Estimates, from a fitted model

# ML-estimated shear modulus [GPa]
Be2C0.95Ge0.05, 217
Hf3GeC2, 125
Ni4VRu5, 113
CuTiEr2Sb2, 45.8
HfFe, 95
TiVAu [Im-3m], 61
CaLi6O4, 64
NbNi0.833Ga0.147, 69